Values estimated by a neural network for materials that may not exist (not first-principles results).

InVO3 [Pnma] by ML-PBEsol+U (remark: without LO-TO splitting) => top zone-centre optical mode 673 cm-1
K<sub>2</sub>TeBr<sub>6</sub> (111) [Fm-3m] by ML-r2SCAN+rVV10 => valence band maximum below the vacuum level 6.34 eV
I41/a SrMoO4(001) on P-3m1 Pr2O2S(01-11) by ML-r2SCAN+rVV10 (remark: this method failed a lab check) => work of separation per unit area 0.91 J m⁻²
Sr2Ga3PdAs4 [P-4m2] by ML-r²SCAN => plasma frequency ω<sub>p</sub> 3.97 eV